Neural-network predictions for possibly hypothetical materials.

ML-r²SCAN run on Na₃AsSe₄ (space group P4̄2₁c, tetragonal) finished: integrated molar absorption coefficient of the strongest IR band = 380 km/mol
ML-r²SCAN run on Zr₂Ni₂GaSn (space group I4̄2d, tetragonal) finished: integrated molar absorption coefficient of the strongest IR band = 684 km/mol
ML-r²SCAN run on TlCuZrS₃ (space group Cmcm, orthorhombic) finished: integrated molar absorption coefficient of the strongest IR band = 1509 km/mol
ML-r²SCAN+rVV10 and r²SCAN run on K₂Hg₃(CO₃)₃F₂ (space group C2, monoclinic) finished: integrated molar absorption coefficient of the strongest IR band = 3769 km/mol
ML-r²SCAN+rVV10 and r²SCAN run on SiS₂F₁₂ (space group R3̄, rhombohedral) finished: integrated molar absorption coefficient of the strongest IR band = 2216 km/mol
ML-r²SCAN and HSE06 run on CuHVO₄ (space group C2/m, monoclinic) finished: integrated molar absorption coefficient of the strongest IR band = 3460 km/mol
ML-r²SCAN run on Gd₂S₃ (space group R3̄c, rhombohedral) finished: integrated molar absorption coefficient of the strongest IR band = 1255 km/mol
ML-r²SCAN run on Sr2Sn (space group Pnma) finished: integrated molar absorption coefficient of the strongest IR band = 155 km/mol
ML-r²SCAN and PBEsol+U run on RbFeAs (space group P4/nmm, tetragonal) finished: integrated molar absorption coefficient of the strongest IR band = 162 km/mol
ML-r²SCAN+U and HSE06 run on VCoSeO₄ (space group P1̄, triclinic) finished: integrated molar absorption coefficient of the strongest IR band = 1043 km/mol
ML-r²SCAN run on Mg₃Ta₂O₈ (space group C2/m, monoclinic) finished: integrated molar absorption coefficient of the strongest IR band = 1502 km/mol
ML-r²SCAN+rVV10 and r²SCAN run on Cs₂B₂WSe₇ (space group C2/m, monoclinic) finished: integrated molar absorption coefficient of the strongest IR band = 811 km/mol